compound & method & remark & result \\
\hline
LaLuO$_{3}$/SrSnO$_{3}$ heterostructure on LaAl$_{0.25}$Sc$_{0.75}$O$_{3}$(001) & an ML model of a dielectric-dependent hybrid + SOC & this method failed a lab check & conduction band discontinuity ΔE$_{c}$ (positive if higher in SrSnO$_{3}$) -3.27 eV \\
β-Al$_{1.5}$In$_{0.25}$Ga$_{0.25}$O$_{3}$/β-Al$_{1.25}$In$_{0.25}$Ga$_{0.5}$O$_{3}$ heterostructure on β-Al$_{0.25}$Ga$_{1.75}$O$_{3}$(010) & an ML model of a dielectric-dependent hybrid + SOC & this method failed a lab check & conduction band discontinuity ΔE$_{c}$ (positive if higher in β-Al$_{1.25}$In$_{0.25}$Ga$_{0.5}$O$_{3}$) -0.23 eV \\
BiAlO$_{3}$/NaTa$_{0.5}$Sb$_{0.5}$O$_{3}$ heterostructure on Ba$_{0.5}$Ca$_{0.5}$GeO$_{3}$(001) & an ML model of a dielectric-dependent hybrid + SOC & this method failed a lab check & conduction band discontinuity ΔE$_{c}$ (positive if higher in NaTa$_{0.5}$Sb$_{0.5}$O$_{3}$) 1.28 eV \\
Ba$_{0.5}$Ca$_{0.5}$HfO$_{3}$/LaScO$_{3}$ heterostructure on NdScO$_{3}$(001) & an ML model of a dielectric-dependent hybrid + SOC & this method failed a lab check & conduction band discontinuity ΔE$_{c}$ (positive if higher in LaScO$_{3}$) 0.73 eV \\